Learned estimates of DFT results for materials that may not exist:

CoMoSi (Cmcm)
functional: ML-DFT-r2SCAN
lowest of the three principal unscreened plasma energies: 2.47 eV

Ba2Ni4Mo3Mg (P-4m2)
functional: ML-DFT-r2SCAN
lowest of the three principal unscreened plasma energies: 1.51 eV

Sr₄Cu₂Ge₂Au₃ (P-4m2)
functional: ML-DFT-r2SCAN
lowest of the three principal unscreened plasma energies: 1.66 eV

Ni₉FeTi₂ (P4/mmm)
functional: ML-DFT-r2SCAN
lowest of the three principal unscreened plasma energies: 1.84 eV

Cu₂F (P-3m1)
functional: ML-DFT-r2SCAN
lowest of the three principal unscreened plasma energies: 2.58 eV

ordered Y₂Si₃As₀.₅P₀.₅ (Amm2)
functional: ML-DFT-r2SCAN
lowest of the three principal unscreened plasma energies: 2.04 eV

Sn₂Ni₂Sr₃ (Immm)
functional: ML-DFT-r2SCAN
lowest of the three principal unscreened plasma energies: 1.26 eV

Ni₄Ga₂CeCa₃ (Fmm2)
functional: ML-DFT-r2SCAN
lowest of the three principal unscreened plasma energies: 1.63 eV